Estimated by a model fitted to DFT

According to ML-r²SCAN+rVV10, P63/mmc Be(0001) on P213 PdGa(100) has a work of separation of 2.42 J/m².
According to ML-r²SCAN+rVV10, fcc Au (111) covered by rhombohedral Bi<sub>3</sub>Se<sub>4</sub> (0001) has a work of separation of 0.74 J/m².
According to ML-r²SCAN+rVV10, tetragonal Mo<sub>3</sub>B<sub>2</sub> (201) covered by monoclinic Ta<sub>2</sub>Se<sub>3</sub> (10-1) has a work of separation of 1.4 J/m².
At the ML-r²SCAN+rVV10 level, orthorhombic PdS<sub>2</sub> (001) covered by trigonal Co<sub>2</sub>AlSi<sub>2</sub> (01-11) (remark: this method failed a lab check: work of separation) shows a work of separation of 0.96 J/m².